Estimates, from a fitted model

Columns: ML-estimated formation enthalpy [eV/atom]; ML-estimated shear modulus [GPa]
Sn$_{2}$TlCl$_{5}$ -1.1 10
CeSeF -3.2 42
S$_{4}$Ta$_{2}$O$_{9}$ -1.9 23
Tl$_{6}$SF$_{4}$ -1.4 9
K3MoO3N -1.7 12
CoHfRbF$_{7}$ -3.3 28
Te$_{2}$S$_{5}$F$_{2}$ -0.50 9
K$_{3}$TeO$_{4}$ -1.7 22
In$_{5}$AgO$_{8}$ -1.7 52
Eu$_{9}$CaRb$_{2}$Ge$_{3}$O$_{5}$ -1.9 28
GdHfGe$_{3}$Pt$_{9}$ -0.78 61
CuNa$_{2}$O$_{2}$ -1.4 32
Au$_{3}$Zr -0.55 51
Ti$_{3}$Ba$_{2}$La$_{3}$O$_{12}$F -3.6 61
Be2Mn3O8 -2.2 90
Nb$_{2}$Lu -0.03 29